Compound  Symmetry  System  Theory  Remark  Result
Cu2Au5Zn5  No. 12  -  ML-DFT-r2SCAN  -  G-modulus 27 GPa
ordered Ba0.5Ca0.5Mg2MnIn  No. 139  -  ML-DFT-r2SCAN  -  G-modulus 24 GPa
Ca  No. 229  isolated V solute atom  ML-DFT-r2SCAN  -  solution enthalpy referenced to the pure solute element 1.2 eV
MgCl  No. 216  -  ML-DFT-r2SCAN  -  electronic dielectric constant 3.3
CaAu5 on AlN(10-10)  -  -  ML-DFT-r2SCAN  -  γ_int 1.2 J/m2
Y5Si3–4H-SiC(000-1) interface  -  -  ML-r2SCAN with HSE06 band edges  this method failed a lab check  Schottky barrier to the conduction band 2.0 eV
IGTO glass (In:Sn:Ga = 61:29:10)  -  -  ML-DFT-r2SCAN  a learned potential made the glass  static dielectric constant 15
Y2ZnPdO6(101)  No. 2  -  ML-DFT-r2SCAN  -  E_vac − E_VBM 5.5 eV
1L-TiS3 on a HfN(100) electrode  -  -  ML-r2SCAN+rVV10  -  work per unit area to rigidly separate the interface 3.5 J/m2
Co3NiPt2  P4/mmm  (001) surface  ML-DFT-r2SCAN  -  specific surface energy 2.1 J/m2
interface of In0.6875Al0.125Ga0.1875As0.5Sb0.5 with AlxGa1−xAs (x = 0.0625) on a (001) In0.0625Al0.9375Sb substrate  -  -  ML-HSE06 + SOC  this method failed a lab check  CBM of Al0.0625Ga0.9375As relative to In0.6875Al0.125Ga0.1875As0.5Sb0.5 -0.3 eV
PtIrO4  Cmmm  (010) surface  an ML model of the study of adsorption in HSE06 (starting from r2SCAN's structures)  -  O adsorption energy (HSE06) 2.8 eV
CaAu2  No. 63  -  ML-DFT-r2SCAN  -  bare plasma frequency ωpl 5.0 eV
Y6Sc2Ti3C11(110)  No. 83  -  ML-DFT-r2SCAN  -  work function φ 3.1 eV
La2MgO2Se2  No. 115  substitutional Y impurity at the La site (YLa)  an ML model of the study of a defect (r2SCAN, against HSE06's band edges, with one trapped carrier's self-interaction removed)  further charges may be stable  E_form (mid-gap Fermi level, growth conditions favoring the defect) 0.1 eV
Ce3AlN  No. 221  -  ML-DFT-r2SCAN  -  G-modulus 47 GPa
K4AgPO4  P21/c  -  ML-DFT-r2SCAN  -  formation energy from the elements -1.8 eV/atom
Cu2PbCdTe3S  No. 8  -  ML-r2SCAN+rVV10  -  bulk modulus B 52 GPa
amorphous Fe58B24Zr14Bi4  -  -  ML-DFT-r2SCAN  a learned potential made the glass  mass per unit volume 7.4 g/cm³
Th5Rh2  No. 15  -  ML-DFT-r2SCAN  -  formation energy from the elements -0.5 eV/atom
HfNbN3  No. 148  -  ML-DFT-r2SCAN  -  G-modulus 107 GPa
ordered Ga0.75Al0.25As  No. 215  substitutional O impurity at the As site (OAs), in the growth that favours it most  ML-r2SCAN with HSE06 band edges  further charges may be stable  ΔHf (EF = E_VBM + Eg/2) 3.6 eV
1L-PdSe2 on a VTe2 electrode  -  -  ML-r2SCAN+rVV10  -  work per unit area to rigidly separate the interface 0.3 J/m2
Cs6PbMgSc4O12  P2/m  -  an ML model of an optimally tuned hybrid with spin-orbit coupling  -  estimated band-gap energy 3.8 eV